Crystal	Symmetry	Method	Remark	Result
amorphous Ag9Ge25Te51Se15 (at.%)	-	ML-r²SCAN with HSE06's shift	a learned potential made the glass; this method failed a lab check	predicted Tauc gap 0.5 eV
Cd4TeS3	P-43m	ML-r²SCAN and r²SCAN+rVV10	-	static dielectric constant 10